Predictions of a model fitted to DFT for real and hypothetical materials (not simulated directly)

When a ZrZn/AlAs(001) stack is calculated with ML-r2SCAN, the interface energy is 0.26 J/m².

We ran ML-r2SCAN on NaGe2As3 (Cmc21) and found that its shear modulus is 18.4 GPa.

When Ba0.8In0.2O1.1 on top of Ga2AsSb is calculated with ML-r2SCAN with hybrid band edges (remark: a learned potential made the glass; this method failed a lab check), the electron barrier is 1.31 eV.

When a-Te-Ge-Si (35 at.% Ge and 5 at.% Si, balance Te) is calculated with ML-r2SCAN+D3 (remark: a learned potential made the glass), the formation energy is 0.06 eV/atom.